Rough figures, taken from calculations and perturbed at random

Q: What does approximate HSE06 hybrid DFT give for the strontium–indium complex (Sr_Hf–In_Hf) in monoclinic hafnium dioxide (space group P2_1/c, no. 14) (remark: the host may rearrange around In_Hf–Sr_Hf(+2); the host may rearrange around In_Hf(+1); the host may rearrange around Sr_Hf(+2))?
A: The E_bind (positive means attraction) for Fermi level at the host's own trapped hole's level is -0.37 eV.

Q: What does approximate HSE06 hybrid DFT give for the boron–boron complex (B_Si–B_Si) in 4H-carborundum?
A: The acceptor ionization energy (0/−) is 1.01 eV.

Q: What does approximate HSE06 hybrid DFT give for B on Si's site next to interstitial Mn in diamond cubic Si (space group Fd-3m)?
A: The transition level ε(+/0) measured from the VBM is 0.78 eV.

Q: What does approximate HSE06 hybrid DFT give for S on Ge's site next to interstitial O in diamond-cubic Ge (space group Fd-3m)?
A: The E_bind (positive means attraction) for neutral pair from neutral constituents is 0.68 eV.